Machine-learning estimates, not calculations

{"formula": "silicon-I", "case": "cobalt–indium complex (CoSi–InSi)", "xc": "surrogate HSE06", "remark": "shallow levels aren't counted", "transition level ε(+/0) measured down from the CBM [eV]": 1.12}
{"formula": "β-gallium oxide", "sg": "C2/m, monoclinic", "case": "iron–phosphorus complex (FeGa–PO)", "xc": "ML-estimated HSE06", "remark": "shallow levels aren't counted", "transition level ε(3+/+) measured down from the CBM [eV]": 2.37}
{"formula": "monoclinic zirconia", "case": "barium–tungsten complex (BaZr–WZr)", "xc": "ML-estimated HSE06", "remark": "shallow levels aren't counted", "transition level ε(−/2−) measured down from the CBM [eV]": 1.22}
{"formula": "zinc-blende gallium antimonide", "case": "calcium–fluorine complex (CaGa–FSb)", "xc": "surrogate HSE06", "remark": "shallow levels aren't counted", "transition level ε(0/−) measured down from the CBM [eV]": 0.31}
{"formula": "cubic diamond (carbon)", "case": "boron–vacancy complex (BC–VC)", "xc": "ML-predicted HSE06", "remark": "shallow levels aren't counted", "transition level ε(+/0) measured down from the CBM [eV]": 4.36}
{"formula": "germanium-I", "case": "hydrogen–potassium complex (H_{i}–K_{i})", "xc": "surrogate HSE06", "remark": "shallow levels aren't counted", "transition level ε(2+/0) measured down from the CBM [eV]": 0.71}
{"formula": "zinc-blende cadmium telluride", "case": "carbon–chlorine complex (C_{Te}–Cl_{i})", "xc": "ML-HSE06", "remark": "shallow levels aren't counted", "transition level ε(+/−) measured down from the CBM [eV]": 1.24}
{"formula": "h-boron nitride", "case": "nitrogen–tin complex (NB–SnB)", "xc": "ML-predicted HSE06", "remark": "shallow levels aren't counted", "transition level ε(+/0) measured down from the CBM [eV]": 2.35}
{"formula": "hexagonal La2O3", "sg": "P-3m1", "case": "C on O's site next to Fe on La's site", "xc": "estimated HSE06", "remark": "shallow levels aren't counted", "transition level ε(+/0) measured down from the CBM [eV]": 1.86}
{"formula": "alpha-Al2O3", "sg": "R-3c", "case": "N on O's site next to S on O's site", "xc": "surrogate HSE06", "remark": "shallow levels aren't counted", "transition level ε(2+/+) measured down from the CBM [eV]": 6.33}
{"formula": "cubic zinc sulfide", "case": "defect pair of substitutional indium on the zinc site and the vanadium interstitial", "xc": "ML-predicted HSE06", "remark": "shallow levels aren't counted", "transition level ε(2+/+) measured down from the CBM [eV]": 1.08}
{"formula": "zinc-blende GaP", "sg": "F-43m", "case": "Fe on Ga's site next to S on P's site", "xc": "ML-HSE06", "remark": "shallow levels aren't counted", "transition level ε(+/0) measured down from the CBM [eV]": 1.97}
{"formula": "InGaZnO4", "sg": "P2/m", "case": "Si on In's site next to interstitial N, an ordered alloy", "xc": "estimated HSE06", "remark": "shallow levels aren't counted", "transition level ε(3+/2+) measured down from the CBM [eV]": 2.18}
{"formula": "m-hafnium oxide", "case": "selenium–oxygen complex (Se_{O}–O_{i})", "xc": "ML-HSE06", "remark": "shallow levels aren't counted", "transition level ε(6+/4+) measured down from the CBM [eV]": 5.43}
{"formula": "zircon (ZrSiO4)", "case": "cadmium–nitrogen complex (CdSi–NO)", "xc": "estimated HSE06", "remark": "shallow levels aren't counted", "transition level ε(+/0) measured down from the CBM [eV]": 4.27}
{"formula": "tungstenite (tungsten disulfide)", "sg": "P6_3/mmc, hexagonal", "case": "molybdenum–iron complex (Mo_{W}–Fe_{i})", "xc": "ML-HSE06", "remark": "shallow levels aren't counted", "transition level ε(2+/+) measured down from the CBM [eV]": 1.23}
{"formula": "2H-tungsten diselenide", "sg": "P6_3/mmc, hexagonal", "case": "iron–chromium complex (Fe_{W}–Cr_{i})", "xc": "estimated HSE06", "remark": "shallow levels aren't counted", "transition level ε(0/−) measured down from the CBM [eV]": 0.19}
{"formula": "4H-silicon carbide", "sg": "P6_3mc, hexagonal", "case": "vacancy–sodium complex (Va_{C}–Na_{i})", "xc": "estimated HSE06", "remark": "shallow levels aren't counted", "transition level ε(0/−) measured down from the CBM [eV]": 1}
{"formula": "wurtzite aluminum nitride", "sg": "P6_3mc, hexagonal", "case": "silicon–titanium complex (SiN–TiAl)", "xc": "surrogate HSE06", "remark": "shallow levels aren't counted", "transition level ε(−/2−) measured down from the CBM [eV]": 0.06}
{"formula": "cubic Y2O3", "sg": "Ia-3", "case": "F on O's site next to Sb on Y's site", "xc": "surrogate HSE06", "remark": "shallow levels aren't counted", "transition level ε(−/3−) measured down from the CBM [eV]": 0.55}
{"formula": "zinc-blende ZnSe", "sg": "F-43m", "case": "Ta on Zn's site next to interstitial Cr", "xc": "estimated HSE06", "remark": "shallow levels aren't counted", "transition level ε(+/0) measured down from the CBM [eV]": 0.41}